Machine-learning estimates, not calculations

compound; system; functional; remark; result
polar orthorhombic hafnium(IV) oxide; P_i diffusion, q=+3; estimated HSE06; -; migration barrier 1.57 eV
monoclinic zirconium(IV) oxide; vanadium at an interstitial site neighboring a missing oxygen atom; estimated HSE06; shallow levels aren't counted; transition level above valence band (+5/+4) 1.97 eV